Approximate values from a learned model for materials that may not exist

ML-r²SCAN with HSE06 band edges run on SnSrN2 (P4/nmm), native N interstitial (remark: further charges may be stable) finished: E(+/0) - E_VBM = 1.3 eV
ML-r²SCAN with HSE06 band edges run on MoY3N5 (P2_1/m), N-on-Y antisite (remark: further charges may be stable) finished: E(+/0) - E_VBM = 1.1 eV
ML-HSE06 run on CaGeP2 (I-42d), P-site vacancy (remark: further charges may be stable) finished: E(+/0) - E_VBM = 0.7 eV
ML-HSE06 run on CdBeTe2 (I-42d), In on Cd's site (remark: further charges may be stable) finished: E(+/0) - E_VBM = 1.9 eV
ML-HSE06 run on Al2Ra3O6 (I4/mmm), La atom occupying a Ra lattice site (remark: further charges may be stable) finished: E(+/0) - E_VBM = 3.0 eV
ML-r²SCAN with HSE06 band edges run on AlNbMoO7 (P-3m1), interstitial O (remark: further charges may be stable) finished: E(+/0) - E_VBM = 1.6 eV
ML-r²SCAN with HSE06 band edges run on Ca3SrO4 (Cmmm), interstitial Sr (remark: further charges may be stable) finished: E(+/0) - E_VBM = 5.0 eV
ML-r²SCAN with HSE06 band edges run on BeCs3H5 (I4/mcm), Ba atom occupying a Cs lattice site (remark: further charges may be stable) finished: E(+/0) - E_VBM = 3.4 eV
ML-HSE06 run on LaSrRbO3 (R3), native La interstitial (remark: further charges may be stable) finished: E(+/0) - E_VBM = 4.3 eV
ML-HSE06 run on ZnCO3 (R-3c), Al atom occupying a Zn lattice site (remark: further charges may be stable) finished: E(+/0) - E_VBM = 5.2 eV
ML-HSE06 run on EuSiN2 (P21/c), N on Eu's site (remark: further charges may be stable) finished: E(+/0) - E_VBM = 0.4 eV
ML-r²SCAN with HSE06 band edges run on TiBa3O5 (I4/mcm), native O interstitial (remark: further charges may be stable) finished: E(+/0) - E_VBM = 0.3 eV
ML-r²SCAN+rVV10 with HSE06 band edges run on RbScS2 (R-3m), Rb vacancy (remark: further charges may be stable) finished: E(+/0) - E_VBM = 0.2 eV
ML-HSE06 run on C18H20Ag2N8 (P21), N vacancy (remark: further charges may be stable) finished: E(+/0) - E_VBM = 1.0 eV
ML-r²SCAN+rVV10 with HSE06 band edges run on HgCs4S2 (R-3m), S-on-Cs antisite (remark: further charges may be stable) finished: E(+/0) - E_VBM = 0.7 eV
ML-HSE06 run on ScY2Rb3Se6 (C2/m), Rb-on-Y antisite (remark: further charges may be stable) finished: E(+/0) - E_VBM = 0.2 eV
ML-r²SCAN with HSE06 band edges run on SrCa5O6 (C2/m), Po on O's site (remark: further charges may be stable) finished: E(+/0) - E_VBM = 1.9 eV
ML-HSE06 run on Nb2As4O11 (P-1), F atom occupying an O lattice site (remark: further charges may be stable) finished: E(+/0) - E_VBM = 3.1 eV
ML-r²SCAN with HSE06 band edges run on GeSi3 (P-4m2), N on Ge's site (remark: further charges may be stable) finished: E(+/0) - E_VBM = 0.3 eV
ML-DD-RSH-CAM run on Ti5Cr5O14 (P1), I atom occupying an O lattice site (remark: further charges may be stable) finished: E(+/0) - E_VBM = 1.6 eV
ML-r²SCAN with HSE06 band edges run on Pt3PdK2S6 (R-3m), Cr atom occupying a Pd lattice site (remark: further charges may be stable) finished: E(+/0) - E_VBM = 0.7 eV
ML-HSE06 run on BaGeSiS4 (P2_1/m), Sb atom occupying a Ge lattice site (remark: further charges may be stable) finished: E(+/0) - E_VBM = 2.2 eV
ML-DD-RSH-CAM run on SrGeO3 (C2/c), Dy on Sr's site (remark: further charges may be stable; 4f levels left out) finished: E(+/0) - E_VBM = 6.6 eV
ML-HSE06 run on Ti3N4 (Pnma), Pt atom occupying a N lattice site (remark: further charges may be stable) finished: E(+/0) - E_VBM = 1.4 eV
ML-HSE06 run on BaHI3O9 (P21/c), H vacancy (remark: further charges may be stable) finished: E(+/0) - E_VBM = 0.9 eV
ML-r²SCAN+rVV10 with HSE06 band edges run on BiAc2K3S6 (C2/m), native S interstitial (remark: further charges may be stable) finished: E(+/0) - E_VBM = 0.6 eV
ML-HSE06 run on GaYO3 (P6_3cm), Fe atom occupying an O lattice site (remark: further charges may be stable) finished: E(+/0) - E_VBM = 3.4 eV
ML-r²SCAN with HSE06 band edges run on Yb2Be7SiS4O7 (C2/c), O vacancy (remark: further charges may be stable) finished: E(+/0) - E_VBM = 1.0 eV
ML-r²SCAN+rVV10 with HSE06 band edges run on BiCa2F (P2_1/c), Sn atom occupying a Bi lattice site (remark: further charges may be stable) finished: E(+/0) - E_VBM = 0.1 eV
ML-HSE06 run on Ba3ZnNb2O9 (P-3m1), W on Nb's site (remark: further charges may be stable) finished: E(+/0) - E_VBM = 3.7 eV
ML-DD-RSH-CAM run on MgSe (Fm-3m), Br atom occupying a Se lattice site (remark: further charges may be stable) finished: E(+/0) - E_VBM = 3.0 eV
ML-r²SCAN+rVV10 with HSE06 band edges run on PrOCl (P4/nmm), O-site vacancy (remark: further charges may be stable; 4f levels left out) finished: E(+/0) - E_VBM = 4.1 eV